Properties predicted by machine learning for known or invented materials (not first-principles results).

## ZnPt2 in #139
ML-r2SCAN results
modulus of rigidity: 72 GPa

## MgK6Fr6O7 in #148
ML-r2SCAN+rVV10 results
modulus of rigidity: 9.7 GPa

## MoLaO4Br in #2
ML-r2SCAN results
modulus of rigidity: 18.6 GPa

## LiCsTe in #129
ML-r2SCAN results
modulus of rigidity: 9.3 GPa

## SrCuVO3(PO4) in Pnma
ML-r2SCAN+U results
modulus of rigidity: 42.6 GPa

## Co5Zn8Mg2Y3 in #191
ML-r2SCAN results
modulus of rigidity: 47.6 GPa

## CdAg4Ge2S7 in #9
ML-r2SCAN+rVV10 results
modulus of rigidity: 14.1 GPa

## Al4W2PtLa in #123
ML-r2SCAN results
modulus of rigidity: 67 GPa

## rhodium ditelluride in #164
ML-r2SCAN results
modulus of rigidity: 20.0 GPa

## Cs4K4BaGe3S8 in P1
ML-r2SCAN+rVV10 results
modulus of rigidity: 9.3 GPa

## Pt2Rh4Mg2B in #139
ML-r2SCAN results
modulus of rigidity: 84 GPa

## Li8Ge in #215
ML-r2SCAN results
modulus of rigidity: 10.2 GPa